Properties predicted by machine learning for known or invented materials (not simulated directly):

According to ML-r2SCAN+rVV10, Rb4SrZnF8 (Pbam) has an electron effective mass of 0.54 m_e.
At the ML-r2SCAN+U level, monoclinic Cl₆Sn₂V (P2₁/c) shows an electron effective mass of 1.17 m_e.
At the ML-r2SCAN meta-GGA level, Sr2Ag2MnO2Se2 (C2) shows an electron effective mass of 0.269 m_e.
According to ML-r2SCAN+rVV10, orthorhombic C₄H₁₁NO₂S (Pmn2₁) has an electron effective mass of 1.46 m_e.
According to ML-r2SCAN+rVV10, triclinic ordered KBiTe₀.₈S₁.₂ (P1̄) has an electron effective mass of 0.33 m_e.
At the ML-r2SCAN+rVV10 level, triclinic C₈H₁₅AlN₄O₈P₂ (P1̄) shows an electron effective mass of 11.7 m_e.
According to ML-r2SCAN+U, BiVF6 (Fm-3m) has an electron effective mass of 14.3 m_e.
According to ML-r2SCAN+rVV10, Sr2Nb2O7 (Ima2) has an electron effective mass of 1.11 m_e.
According to ML-r2SCAN+rVV10, TlHgInCl2 (P21/m) has an electron effective mass of 0.40 m_e.
At the ML-r2SCAN meta-GGA level, hexagonal B₂Li₃O₁₂V₃ (P6̄2m) shows an electron effective mass of 3.7 m_e.
According to ML-r2SCAN+rVV10, monoclinic C₁₃H₁₃N (P2₁) has an electron effective mass of 4.7 m_e.
At the ML-r2SCAN meta-GGA level, tetragonal As₂BeO₆ (P4₂/mnm) shows an electron effective mass of 0.35 m_e.
According to ML-r2SCAN meta-GGA, Bi5Gd3O12 (P1) has an electron effective mass of 1.34 m_e.
According to ML-r2SCAN+U+rVV10, monoclinic Mn₄O₉P₂ (P2₁/c) has an electron effective mass of 0.49 m_e.
According to ML-r2SCAN+rVV10, NaTl2InBr4 (P2/m) has an electron effective mass of 0.34 m_e.
According to ML-r2SCAN+U, trigonal Ba₃O₉Ta₂V (P3̄m1) has an electron effective mass of 0.96 m_e.
At the ML-r2SCAN meta-GGA level, trigonal Cu₄O₁₆Ta₄Ti (P3m1) shows an electron effective mass of 4.8 m_e.
According to ML-r2SCAN meta-GGA, trigonal trisodium hexachlororhodate (P3̄1c) has an electron effective mass of 5.8 m_e.
At the ML-r2SCAN+rVV10 level, monoclinic Ni(BrO₃)₂·6H₂O (P2₁/c) shows an electron effective mass of 4.0 m_e.
At the ML-r2SCAN+rVV10 level, Rb5Be3AgSb2P2 (P-1) shows an electron effective mass of 0.83 m_e.
At the ML-r2SCAN meta-GGA level, K3NiH5 (Pm) shows an electron effective mass of 1.37 m_e.
At the ML-r2SCAN+rVV10 level, orthorhombic BeGaP₃Si (P222) shows an electron effective mass of 0.43 m_e.
At the ML-r2SCAN+U level, rhombohedral NbO₅Y₂ (R3̄m) shows an electron effective mass of 1.77 m_e.
At the ML-r2SCAN+U level, Hf3V2CoO10 (P21/m) shows an electron effective mass of 12.3 m_e.